A nitrogen-on-oxygen substitution (N_O) in Hf1 La1 O6 Sb1 (P2₁/c) (growth conditions giving the lowest defect formation energy) was studied in ML-r²SCAN with HSE06 band edges (remark: further charges may be stable), where its formation energy with Fermi level in mid gap equals 3.36 eV.
Be2 Cl3 F1 (Cm) was studied in ML-r²SCAN+rVV10, where its hole mass equals 4.4 m_e.
Within ML-DFT-HSE06, a-Se₅₂Sb₄₈ (remark: a learned potential made the glass) is found to have an estimated gap without tail states of 1.61 eV.
A single Hg ↔ Tl site swap in Hg2 Tl1 (Cmcm) (charge: 0) was studied in ML-DFT-r2SCAN, where its energy to exchange two nearby atoms equals 0.31 eV.
Within ML-DFT-r2SCAN, Cu4 Hf7 S16 (R3̄m) is found to have a mean electron mass of 0.44 m_e.
Within an ML model of a learned potential, a-Si₀.₄Al₀.₃₇Sc₀.₂₃O₁.₀₂N₀.₄₆ is found to have a density of 3.03 g/cm³.
Within ML-DFT-r2SCAN, Ag2Sr3GeSe2 (P-3m1) is found to have a shear modulus of 25.6 GPa.
The (011) surface of BaCaSb4 (Pm) was studied in ML-r²SCAN+rVV10, where its work function equals 3.82 eV.
Within ML-r²SCAN+rVV10, Pd (111)/SnO2-ended cubic perovskite-structured BaSnO₃ (001) (remark: this method failed a lab check) is found to have a work of separation of 1.77 J/m².
Within ML-r²SCAN+rVV10, the In₂O₃ (100) [Ia3̄]/Cu₂O (110) [Pn3̄m] interface, fit 2 (remark: this method failed a lab check) is found to have a work of separation of 1.75 J/m².
Within ML-HSE06 with spin–orbit coupling, the interface of GaAs₀.₅₆₂₅Sb₀.₄₃₇₅ with Al₀.₇₅Ga₀.₂₅As₀.₁₂₅P₀.₈₇₅, (001) orientation, at the in-plane lattice constant of GaAs (remark: this method failed a lab check) is found to have a hole barrier from the first layer into the second of 1.31 eV.
the interface of SrZr₀.₅Ti₀.₅O₃ with KNbO₃, (001) orientation, at the in-plane lattice constant of SrTiO₃ was studied in an ML model of a dielectric-dependent hybrid with spin–orbit coupling (remark: this method failed a lab check), where its electron barrier from the first layer into the second equals -1.55 eV.